Estimated by a model fitted to DFT

| compound | method | remark | work of separation [J/m²] |
|---|---|---|---|
| C2/m BiSe2(10-1) on I4/mmm Ba2ZnN2(101) | ML-r2SCAN+rVV10 | - | 1.32 |
| P6/mmm BaAg5(10-10) on P21/c MoO2(10-1) | ML-r2SCAN+rVV10 | - | 1.47 |
| I-42d CuAlS2(110) covered by I4/m Zr5Te4(100) | ML-r2SCAN+rVV10 | this method failed a lab check: work of separation | 0.81 |
| I-4 ZnGa2S4(100) on Fm-3m Cs2ZrCl6(100) | ML-r2SCAN+rVV10 | - | 0.17 |
| Cmcm YSi(111) covered by Pm-3m LaPd3(110) | ML-r2SCAN+rVV10 | - | 2.9 |
| Fm-3m Na2Te(110) covered by P2_12_12 Pd7Se4(010) | ML-r2SCAN+rVV10 | this method failed a lab check: work of separation | 1.09 |
| Fm-3m Co2MnSi(110) covered by Pm-3m BaMoO3(111) | ML-r2SCAN+rVV10 | - | 3 |
| F-43m ZnSe(110) covered by Pnma SrRuO3(100) | ML-r2SCAN+rVV10 | this method failed a lab check: work of separation | 1.23 |
| Pm-3m PrB6(111) covered by Fm-3m ScSb(100) | ML-r2SCAN+rVV10 | - | 1.02 |
| F-43m GaSb(110) covered by P4/mmm CoPt(001) | ML-r2SCAN+rVV10 | this method failed a lab check: work of separation | 2.73 |
| I-42d SiO2(101) covered by P-31c Ti3O(0001) | ML-r2SCAN+rVV10 | this method failed a lab check: work of separation | 3.75 |
| Be(0001) on Ga-ended Ti2GaC(0001) (211 MAX structure) | ML-r2SCAN+rVV10 | this method has passed no lab check, and failed one on pairs that react | 2.47 |
| Cmcm TiSi2(021) covered by Pm-3m NdHg(100) | ML-r2SCAN+rVV10 | - | 2.76 |
| Pmmn CrSBr(001) covered by P4_2/mnm Ti2N(210) | ML-r2SCAN+rVV10 | this method failed a lab check: work of separation | 0.66 |
| Ibam Ba2ZnAs2(010) on P-421m BaS3(100) | ML-r2SCAN+rVV10 | - | 0.92 |
| Fdd2 Au2O3(010) covered by P6_3/mmc Ti3AlC2(0001) | ML-r2SCAN+rVV10 | this method failed a lab check: work of separation | 8.61 |
| R-3c InF3(11-20) covered by P4/nmm SnO(001) | ML-r2SCAN+rVV10 | - | 0.7 |
| R-3m NaHoS2(10-14) covered by P-3m1 Hf2N2S(01-11) | ML-r2SCAN+rVV10 | - | 0.61 |
| P4/mmm TiAl(110) on Pnma LaInO3(100) | ML-r2SCAN+rVV10 | this method failed a lab check: work of separation | 2.31 |
| R-3m MgAl2Se4(0001) covered by Immm Nb3B4(001) | ML-r2SCAN+rVV10 | this method failed a lab check: work of separation | 1.13 |
| I4/mcm Nb5Si3(100) on R-3m NaInS2(10-11) | ML-r2SCAN+rVV10 | this method failed a lab check: work of separation | 2.03 |
| Ni2Si(101) (Co2Si type) with a Zn(0001) overlayer | ML-r2SCAN+rVV10 | this method has passed no lab check, and failed one on pairs that react | 2.43 |
| P-42_1c Pd4Se(001) covered by P6_3/mmc Pm(0001) | ML-r2SCAN+rVV10 | - | 3.97 |
| Fm-3m ScSb(100) on Fm-3m Co2MnGe(111) | ML-r2SCAN+rVV10 | - | 2.73 |